Properties predicted by machine learning for possibly hypothetical materials

With ML-HSE06, we obtain for KAlGe2P4 (space group I-4) a formation energy of -0.24 eV per atom.

Calculations on non-crystalline P-Nb-La (35 at.% Nb and 10 at.% La, balance P) with ML-r2SCAN (remark: a learned potential made the glass; the modulus is about 15% above a fully relaxed glass's) yield a Young's modulus of 119 GPa.